# Properties predicted by machine learning for real and hypothetical materials (not simulated directly)

[ML-r²SCAN+U] Li2Ni3F8 (space group P4_332), for T = 300 K: lattice contribution to thermal conductivity in the isotopically pure limit = 7 W/m-K
[ML-r²SCAN] Ho4CuGa12 (space group Im-3m): ρ(300 K) = 25 micro-ohm cm
[ML-r²SCAN with HSE06's shift] amorphous Si75W13Ni12 oxide (remark: a learned potential made the glass; this method failed a lab check): predicted Tauc bandgap E_g = 4.8 eV
[ML-HSE06] Ag3SnP7 (space group P21/m), (101) surface, from the bulk band edges: VBM depth below vacuum = 5.1 eV
[ML-HSE06] AgMgCdInTe4 (space group I-4): high-frequency relative permittivity = 7.0
[ML-r²SCAN with HSE06 band edges] CuGa2RhS5 (space group P2_1/m), Rh_Cu center (remark: further charges may be stable): ε(+1/0) − E_v = 0.8 eV
[ML-r²SCAN+rVV10 with HSE06 band edges] tetragonal LaOF(101)/monoclinic Bi2Se3O10(110) interface: valence band offset ΔE_v (positive if lower in Bi2Se3O10) = 0.8 eV
[ML-RPBE] Cu13Al3 (space group P4/mmm), (111) surface: N adsorption energy (RPBE) = 0.6 eV